Output of a DFT surrogate for materials that may not exist (not simulated directly):

With ML-r²SCAN, we obtain for neutral V$_{Ti}$ in TiLi$_2$K$_2$O$_4$ [P2$_1$/c] (Ti-rich) an E$_{form}$ of 13.08 eV. With ML-r2SCAN+rVV10 with HSE06 band edges, we obtain for N on Se's site in Al4ZnSe7 [Cmc21] (remark: further charges may be stable) a (0/1-) level relative to the valence band maximum of 0.49 eV. With ML-r2SCAN with HSE06 band edges, we obtain for V on Ge's site in Mg2SnGeSe4 [I-4] (in the growth that favours it most) (remark: further charges may be stable) a midgap formation energy of 0.98 eV. Calculations on Pt$_3$MnMg$_2$ [Cmmm] with ML-GGA-PBEsol yield a bulk modulus of 154 GPa. With ML-r²SCAN, we obtain for the (010) surface of rubidium aluminate [Pna2$_1$] (from the bulk band edges) an E$_{vac}$ − E$_{VBM}$ of 5.05 eV. With ML-r²SCAN, we obtain for the (001) surface of Mn7(VO4)6 [P-1] a surface energy γ of 0.66 J/m^2. Calculations on a-Sn$_{0.76}$Zr$_{0.18}$In$_{0.06}$O$_{1.97}$ with ML-r2SCAN with HSE06's shift (remark: a learned potential made the glass; this method failed a lab check) yield a predicted Tauc optical gap of 2.81 eV. With ML-r²SCAN, we obtain for the (210) surface of Al$_4$Co$_5$Hf [P4/mmm] a workfunction of 4.28 eV.